At the ML-r2SCAN meta-GGA level, Ag2GaY3Zn3Zr5 [P3m1, no. 156] shows a bulk modulus of 87 GPa.
According to ML-r2SCAN meta-GGA, MgTcO4 [P21/c] has a bulk modulus of 114 GPa.